Approximate values: calculated results with some random noise added.

The value we adopt for the approximate r2SCAN+rVV10 with HSE06 band edges Schottky barrier Φ_n of BaAg5(0001) deposited on SrCO3(001) (remark: this method failed a lab check: a barrier's change between two metals on one substrate) is 1.6 eV.
With the approximate r2SCAN+rVV10 with HSE06 band edges functional, the Schottky barrier Φ_n for the fluorite-structured BaF2(111)–Ir(111) interface works out to 4.19 eV.
Using approximate r2SCAN with HSE06 band edges, we find that the Schottky barrier Φ_n for RhAs on ZnTe(110) (remark: this method failed its lab check) is about 1.35 eV.
If approximate r2SCAN with HSE06 band edges is used for InAlAs2(001) contacted by Yb (remark: this method failed a lab check: a barrier's change between two contacts on one III–V crystal; this method failed a lab check: a barrier's change between two nitrides or other such compounds on Si or Ge), the resulting Schottky barrier Φ_n is about 0.29 eV.
This section concerns Fm-3m Pt(100) on I4/mmm Ca4As2O(001) (remark: this method failed a lab check: a barrier's change between two metals on one substrate), whose Schottky barrier Φ_n in approximate r2SCAN+rVV10 with HSE06 band edges is about 0.51 eV.
As for InGaAs2(110) contacted by V5Si3 (remark: this method failed its lab check), the Schottky barrier Φ_n with approximate r2SCAN with HSE06 band edges comes out at -0.04 eV.
If approximate r2SCAN+rVV10 with HSE06 band edges is used for Na(110) on LiAlO2(100) (γ-LiAlO2 structure), the resulting Schottky barrier Φ_n is 1.01 eV.
The Schottky barrier Φ_n obtained with approximate r2SCAN with HSE06 band edges for WIr on c-BN(110) (remark: this method failed its lab check) is 3.1 eV.
Result for Ru(0001) on ZrO2(001) (baddeleyite structure), approximate r2SCAN+rVV10 with HSE06 band edges level, Schottky barrier Φ_n: about 1.8 eV.
For the Schottky barrier Φ_n for the orthorhombic perovskite-structured SrHfO3(001)–W(110) interface, the approximate r2SCAN+rVV10 with HSE06 band edges value is 1.91 eV.
Next is the ZrO2(−111) (baddeleyite type)–Bi(0001) interface, where approximate r2SCAN+rVV10 with HSE06 band edges puts the Schottky barrier Φ_n at 1.23 eV.
Within the approximate r2SCAN with hybrid band edges approximation, the CBO (barrier for electrons) for amorphous Hf0.7Si0.3O2 on GaN (remark: a learned potential made the glass; this method failed a lab check: barrier for electrons) takes the value about 2.1 eV.
For Si(110) contacted by Er3Si5, with interfacial N (remark: this method failed its lab check; 4f levels left out), the Schottky barrier Φ_n expected from approximate r2SCAN with HSE06 band edges is 0.7 eV.
As for NbAu2 on In2AsP(001) (remark: this method failed its lab check), the Schottky barrier Φ_n with approximate r2SCAN with HSE06 band edges comes out at 0.1 eV.
The approximate r2SCAN with HSE06 band edges Schottky barrier Φ_n for Tl on CdTe(001) (remark: this method failed a lab check: a barrier's change between two contacts on one III–V crystal; this method failed a lab check: a barrier's change between two nitrides or other such compounds on Si or Ge) is 0.31 eV.
For CdSe(0001) contacted by TiPt3 (remark: this method failed its lab check), approximate r2SCAN with HSE06 band edges gives the Schottky barrier Φ_n as -0.2 eV.
